Machine-learning estimates for real and hypothetical materials

Compound	Theory	Remark	Static k value
non-crystalline Si0.45Li0.42Al0.13O1.305	ML-r2SCAN	a learned potential made the glass	6.11
non-crystalline B0.77Na0.23O1.27	ML-r2SCAN	a learned potential made the glass	4.95
non-crystalline B0.52Ge0.35Si0.13O1.74	ML-r2SCAN	a learned potential made the glass	4.26
non-crystalline Sn0.39Ge0.33Hf0.28O2	ML-r2SCAN	a learned potential made the glass	13.2
non-crystalline As30Ge45Te25	ML-r2SCAN	a learned potential made the glass	25.4
non-crystalline B0.39Si0.35P0.19Ge0.07O1.9	ML-r2SCAN	a learned potential made the glass	4.05
non-crystalline Ge23In12Si40Te25	ML-r2SCAN	a learned potential made the glass	21.7
non-crystalline O8Si49W43 (ρ = 2.441 g/cm³)	ML-r2SCAN	a learned potential made the glass	17.4
a-Ge30P8Sn62	ML-r2SCAN	a learned potential made the glass	28.6
non-crystalline Zn0.75Bi0.25O1.125	ML-r2SCAN	a learned potential made the glass	16.7
non-crystalline HfAlOxNy (Hf:Al = 92:8, O:N = 65:35)	ML-r2SCAN	a learned potential made the glass	22.5
amorphous Si97Zr3 oxynitride with 23% N	ML-r2SCAN	a learned potential made the glass	5.03
amorphous In81Ba11Si8 oxide	ML-r2SCAN	a learned potential made the glass	14.9
non-crystalline ZrHfTaOxNy (Zr:Hf:Ta = 86:8:6, O:N = 35:65)	ML-r2SCAN	a learned potential made the glass	30.3
non-crystalline Sr0.45Bi0.24Ti0.24Zr0.07O1.43	ML-r2SCAN	a learned potential made the glass	17.0
amorphous Hf75Nb14Al11 oxide	ML-r2SCAN	a learned potential made the glass	18.9